# ML estimates (not calculations)

Q: What does ML-r²SCAN give for monoclinic Ag3SnCl2F6 in C2/m?
A: The ΔHf is -1.65 eV/atom.

Task: estimate the ML-r²SCAN result for orthorhombic Sc2CrC3 in Pbam.
Answer: ΔHf -0.44 eV/atom

Task: estimate the ML-r2SCAN+U result for NiScO(BO3) in Pmc21.
Answer: ΔHf -2.73 eV/atom

Task: estimate the ML-r²SCAN result for monoclinic TaMn4Ga in C2/m.
Answer: ΔHf -0.06 eV/atom

Q: What does ML-r²SCAN give for Ti2Zn8Ir2Pd2Au9 in P-3m1?
A: The ΔHf is -0.34 eV/atom.

Task: estimate the ML-r²SCAN result for Ca2PdCuN in P4/mmm.
Answer: ΔHf -0.61 eV/atom

Task: estimate the ML-r²SCAN result for tetragonal ScTi3Ir4 in P4/mmm.
Answer: ΔHf -0.95 eV/atom

Task: estimate the ML-r²SCAN result for TlIn5S8 in Cm.
Answer: ΔHf -0.75 eV/atom